Estimates, from a fitted model

# ML-estimated static dielectric constant
BaCa(CrO4)2 (space group I41/a): 9
K₃Fe₀.₀₀₀₆B₀.₀₅₈₄SbO₄.₀₈₉: 8
Sr₁.₅Ba₀.₅CoSi₂O₇: 9
GdNbO₆Sr₂: 32
O₆SbTiY: 18
BaHN (space group R3m, No. 160): 17
Bi₂S₀.₁₅Se₂.₈₅: 90
Ba₀.₄₅Sr₀.₅₅MnO₃: 37
LaN₃O₉: 5.8
Na₀.₉₄Al₀.₀₆O: 7.0
Na₄O₄Os: 10
Sr₅Ta₃.₅₃Nb₀.₄₇O₁₅: 34
BeGdHO₅Si: 10
GdMg₃O₂₄Ta₇Ti: 31
antimony pentafluoride: 4.9
Fe₂Nb₃O₈: 20
LuBr3: 6.7
Ba₂Li₆O₁₄Si₄Zn: 9
Gd2MgSnO6: 17
MgGeAs2: 12
calcium chloride iodide: 6.5
Ca5Sb3.6Nb0.4O15: 17
Sr3MgTa2O9 (space group P-3m1): 28
CaLaO₄Ru: 17
Br₂CaO₆: 6.8
Co0.98TeZn0.02WO6: 14
FeO₇Sr₂Ti₂: 32
AlMg₃NaO₂₀W₅: 12
AlCsMn₂O₈: 7.6
CsMoO₆Ta: 28
O₄Sr₃: 13
BaTi₀.₀₉Hf₀.₉₁O₃: 43